ML-r2SCAN+rVV10 predicts that Tl₃CaHgTa₃O₁₄ (space group C2/c) has an effective mass of electrons of 0.4 m₀.
ML-r2SCAN meta-GGA gives a TiTe/CdZnTe₂(001) Schottky junction an interfacial energy per unit area (γ_int) of 0.2 J/m².
ML-r2SCAN+rVV10 predicts that Pnma Nd₂S₃(101) on R-3m CuCrO₂(1-102) (remark: this method failed a lab check) has a work of separation of 0.9 J/m².
ML-r2SCAN meta-GGA predicts that a crystalline Ti₃Mg gate electrode on Al₂O₃ (remark: a learned potential made the glass; this method failed a lab check) has an effective metal work function of 3.5 eV.